Q: What does ML-r2SCAN+rVV10 give for melt-quenched amorphous 72.2ZnO·11.1Ga2O3·16.7SiO2 (remark: a learned potential made the glass)?
A: The mean coordination of the cations is 4.21.

Task: estimate the ML-r2SCAN+rVV10 result for melt-quenched amorphous 61ZnO·16TeO2·13SiO2·10ZrO2 (remark: a learned potential made the glass).
Answer: mean coordination of the cations 4.43

Task: estimate the ML-r2SCAN+rVV10 result for amorphous In67Zn25Al8 oxide (remark: a learned potential made the glass).
Answer: mean coordination of the cations 5.17

Q: What does ML-r2SCAN+rVV10 give for melt-quenched amorphous 48.1Al2O3·40ZnO·11.9PbO (remark: a learned potential made the glass)?
A: The mean coordination of the cations is 4.45.

Q: What does ML-r2SCAN+rVV10 give for melt-quenched amorphous 76.5TiO2·23.5Ga2O3 (remark: a learned potential made the glass)?
A: The mean coordination of the cations is 5.25.

Q: What does ML-r2SCAN+rVV10 give for melt-quenched amorphous 77.2SiO2·16.9TiO2·5.8Al2O3 (remark: a learned potential made the glass)?
A: The mean coordination of the cations is 4.08.

Task: estimate the ML-r2SCAN+rVV10 result for melt-quenched amorphous (HfO2)0.798(TiO2)0.166(Ta2O5)0.036 (remark: a learned potential made the glass).
Answer: mean coordination of the cations 6.29

Task: estimate the ML-r2SCAN+rVV10 result for melt-quenched amorphous 53.1In2O3·23.9Ga2O3·23CaO (remark: a learned potential made the glass).
Answer: mean coordination of the cations 5.33